Rough figures, taken from calculations and perturbed at random

[approximate hybrid DFT (HSE06)] polar orthorhombic HfO2 (space group Pca21, orthorhombic), nearest-neighbor Ta_Hf–La_Hf pair: binding energy (positive if they attract) (between neutral defects) = 4.72 eV